Estimates, from a fitted model

# ML-estimated high-frequency dielectric constant; ML-estimated elastic modulus [gigapascals]
In0.41Ga0.59P 9.2 109
PtSm2O4 5.7 175
MoSr3O6 4.18 135
Pb3MgI2O9 4.73 64
Sc2WO6 (P4_2/mnm) 4.85 243
NbLiSiO5 3.68 155
Au5Na9BaO13 3.86 72
CuMnLa2O6 6.7 152
La2S2O 5.7 94
Ho2ZnS4 5.4 79
Hg9CeTe3PO22 4.25 66
CrH8N2O4 2.76 43.8
K2.5As0.58Se0.42 4.78 20.2
Hf0.99Mn0.01S2 7.1 66
Fe12Mg2Ca2O22 5.3 186
AlNiO3 6.3 284
Cs2ClF5 2.18 17.1
Mn2SiTe4 10.2 39.9
Gd0.89Er0.11VO4 4.06 126